Machine-learned estimates follow: all values approximate what the named method would give, and none is a calculation or measurement. Some random noise has been added.

The segregation energy per dopant atom that ML-r2SCAN meta-GGA assigns to Cu at an interstitial site at the Ir/SiGe (110) interface (remark: an idealized interface) is -2.0 eV.
Q: What is the ML-r2SCAN meta-GGA bulk-to-interface transfer energy (dopant energy at the best interface site minus that in the semiconductor) for the Nb interstitial at the boundary between Ge (001) and a film of Nb5Si3 (remark: an idealized interface)? A: -3.3 eV.
The ML-r2SCAN meta-GGA value of the impurity-modified work of separation for an interface holding 6.0 atoms/nm² of F between Cu (001) and Al2O3 (0001) (corundum type) (remark: not checked against measurements) is about 0.5 J m⁻².
The ML-r2SCAN meta-GGA segregation energy per dopant atom for Mn at an interstitial site where In0.8Nb0.2O1.7 meets Si (001) (remark: an idealized interface; a learned potential made the glass) is 0.1 eV.
What does ML-HSE06 hybrid DFT give for the binding energy (isolated defects minus complex) for neutral defects of a complex of vanadium in an interstitial position and nitrogen on the oxygen site in tetragonal strontium titanium oxide (I4/mcm, No. 140)? 2.9 eV.
